A (001) slab of Sc2Tl4BiSbS8 (P2/m, No. 10) was studied in ML-r2SCAN meta-GGA, where its ionization potential equals 4.3 eV. Within ML-r2SCAN meta-GGA, the (001) surface of TmZnAsS (P4/nmm) (remark: 4f levels left out) is found to have an ionization potential of 5.0 eV. A (041) slab of ZnNiSnO5 (Cmm2, No. 35) was studied in ML-r2SCAN meta-GGA, where its ionization potential equals 6.5 eV. A (100) slab of KFeO2 (P2_13, No. 198) was studied in ML-r2SCAN meta-GGA, where its ionization potential equals 3.6 eV. Within ML-r²SCAN+rVV10, a (0001) slab of In2VTe4 (R-3m, No. 166) is found to have an ionization potential of 4.5 eV. A (120) slab of CaYAgTe3 (C2/m, No. 12) was studied in ML-r²SCAN+rVV10, where its ionization potential equals 4.9 eV. A (110) slab of Pb4MgSe5 (C2/m, No. 12) was studied in ML-r²SCAN+rVV10, where its ionization potential equals 4.8 eV. Within ML-r2SCAN meta-GGA, a (116) slab of SrH2O2 (I4_1/amd, No. 141) is found to have an ionization potential of 5.3 eV. A (110) slab of Sc16W7O46 (C2/m, No. 12) was studied in ML-r²SCAN+U+rVV10, where its ionization potential equals 6.4 eV. A (001) slab of MgAl3SnN5 (C222_1, No. 20) was studied in ML-r2SCAN meta-GGA, where its ionization potential equals 5.0 eV. Within ML-r2SCAN meta-GGA, a (001) slab of SnBrH (P4/nmm, No. 129) is found to have an ionization potential of 5.6 eV. A (100) slab of GdCrO3 (Pnma, No. 62) was studied in ML-r2SCAN meta-GGA, where its ionization potential equals 5.0 eV. Within ML-r2SCAN meta-GGA, a (10-1) slab of Ba4SiSe2S8 (P2_1/m, No. 11) is found to have an ionization potential of 4.4 eV. The (010) surface of GaAlSi2C2N2 (Pm) was studied in ML-r²SCAN+rVV10, where its ionization potential equals 5.2 eV. Within ML-r²SCAN+U, the (10-1) surface of K4CrSbO6 (C2) is found to have an ionization potential of 2.6 eV. A (110) slab of Sr3Fe2Si3O12 (Ia-3d, No. 230) was studied in ML-r²SCAN+U, where its ionization potential equals 5.0 eV. Within ML-r2SCAN meta-GGA, a (10-14) slab of K3Sc3SnSe8 (R-3m, No. 166) is found to have an ionization potential of 5.0 eV. Within ML-r2SCAN meta-GGA, a (110) slab of ZnInHfN3 (Cmc2_1, No. 36) is found to have an ionization potential of 5.2 eV. A (10-1) slab of CaNdAlGeO6 (C2/c, No. 15) was studied in ML-r2SCAN meta-GGA (remark: 4f levels left out), where its ionization potential equals 6.6 eV. The (010) surface of LaTaO4 (C2/c) was studied in ML-r²SCAN+rVV10, where its ionization potential equals 7.2 eV. A (010) slab of BeZn2H6O3 (Imm2, No. 44) was studied in ML-r²SCAN+rVV10, where its ionization potential equals 6.0 eV. Within ML-r²SCAN+rVV10, a (100) slab of Li2BSeO4F3 (P-1, No. 2) is found to have an ionization potential of 8.4 eV. A (012) slab of Sc3O5 (P2_1/c, No. 14) was studied in ML-r²SCAN+rVV10, where its ionization potential equals 6.3 eV. The (111) surface of Ag4MnSb2S6 (P21/c) was studied in ML-r²SCAN+rVV10, where its ionization potential equals 5.2 eV.